{"compound": "hafnium oxysulfide", "space_group": "R3m", "system": "vacancy-mediated Hf self-diffusion, ion charge: 2, path: the easiest", "method": "ML-HSE06 on a learned potential's paths", "migration barrier [eV]": 2.52}
{"compound": "magnesium chromium fluoride (MgCrF6)", "space_group": "P42/m", "system": "vacancy-mediated F self-diffusion, ion charge: -1, path: the easiest", "method": "ML-HSE06 on a learned potential's paths", "migration barrier [eV]": 0.40}
{"compound": "silver orthophosphate", "space_group": "P-3", "system": "vacancy-mediated Ag self-diffusion, ion charge: 1, path: the easiest", "method": "ML-HSE06 on a learned potential's paths", "migration barrier [eV]": 0.09}
{"compound": "zirconium zinc sulfide (Zr3Zn3S)", "space_group": "Fd-3m", "system": "Zn hopping between interstitial positions, path: the easiest", "method": "ML-r2SCAN on a learned potential's paths", "migration barrier [eV]": 0.49}
{"compound": "BaNiO8S2", "space_group": "R-3", "system": "vacancy-mediated Ba self-diffusion, ion charge: 2, path: the easiest", "method": "ML-r2SCAN+U on a learned potential's paths", "migration barrier [eV]": 2.91}
{"compound": "sodium vanadium molybdenum oxide (NaVMoO6)", "space_group": "P1", "system": "vacancy-mediated Mo self-diffusion, ion charge: 2, path: the easiest", "method": "ML-r2SCAN on a learned potential's paths", "migration barrier [eV]": 2.10}
{"compound": "calcium iron oxide (CaFeO2)", "space_group": "R-3m", "system": "Ca hopping between interstitial positions, ion charge: 1, path: the easiest", "method": "ML-r2SCAN on a learned potential's paths", "migration barrier [eV]": 0.84}
{"compound": "Bi2OS2", "space_group": "Immm", "system": "Bi migration by the vacancy mechanism, charge: 3, path: the easiest", "method": "ML-HSE06 on a learned potential's paths", "migration barrier [eV]": 0.79}
{"compound": "As2SiSr", "space_group": "C2/c", "system": "As hopping between interstitial positions, path: the easiest", "method": "ML-HSE06 on a learned potential's paths", "migration barrier [eV]": 0.46}
{"compound": "strontium platinum oxide (Sr3PtO)", "space_group": "Pm-3m", "system": "vacancy-mediated O self-diffusion, path: the easiest", "method": "ML-r2SCAN+rVV10 on a learned potential's paths", "migration barrier [eV]": 2.70}
{"compound": "zinc zirconium niobium oxide (ZnZrNb2O8)", "space_group": "P2", "system": "vacancy-mediated O self-diffusion, ion charge: -2, path: the easiest", "method": "ML-HSE06 on a learned potential's paths", "migration barrier [eV]": 0.91}
{"compound": "yttrium tungsten oxide (Y2W2O7)", "space_group": "C2", "system": "Y hopping between interstitial positions, ion charge: 1, path: the easiest", "method": "ML-r2SCAN on a learned potential's paths", "migration barrier [eV]": 2.08}